Machine-learning estimates, not calculations

Crystal	Symmetry	System	Functional	Kinetic barrier to long-range diffusion [eV]
Al2O3	C2/m	As hopping via vacancies, θ-phase, on O's site, paired with a vacancy of O, charge -1	ML-r2SCAN	4.15